Estimated by a model fitted to DFT

compound, method, remark, work of separation per unit area [J/m2]
La2GeI2(0001) (R-3m) covered by Sb(0001) (R-3m), surrogate r2SCAN+rVV10, this method failed a lab check: work of separation, 0.2
Fd-3m LuRh2(111) on I4/mmm ZrH2(101), surrogate r2SCAN+rVV10, -, 3.1
WSe2(0001) (P63/mmc) covered by Cr3Si(111) (Pm-3n), surrogate r2SCAN+rVV10, this method failed a lab check: work of separation, 1.3
YB2(10-11) (P6/mmm) covered by Pt2Ge(10-11) (P-62m), surrogate r2SCAN+rVV10, -, 3.5
TbMg(111) (Pm-3m) covered by PrHg(111) (Pm-3m), surrogate r2SCAN+rVV10, -, 2.5
Sr4As2O(101) (I4/mmm) covered by Cu(100) (Fm-3m), surrogate r2SCAN+rVV10, this method failed a lab check: work of separation, 1.3
Sc2Se3(001) (Fddd) covered by Pt(110) (Fm-3m), surrogate r2SCAN+rVV10, this method failed a lab check: work of separation, 1.9
Pmc21 ScAlN2(110) [wurtzite (10-10)] on P4/nmm SrHCl(001), surrogate r2SCAN+rVV10, -, 0.5
LaCu2(10-11) (P6/mmm) covered by ZrRh3(100) (Pm-3m), surrogate r2SCAN+rVV10, -, 3.8
Fm-3m LaSe(100) on I4/mmm OsAl2(001), surrogate r2SCAN+rVV10, this method failed a lab check: work of separation, 1.7
Th(100) (Fm-3m) covered by NiSb(10-10) (P63/mmc), surrogate r2SCAN+rVV10, -, 2.3
Dy2O2Te(103) (I4/mmm) covered by NbN(100) (Fm-3m), surrogate r2SCAN+rVV10, this method failed a lab check: work of separation, 1.4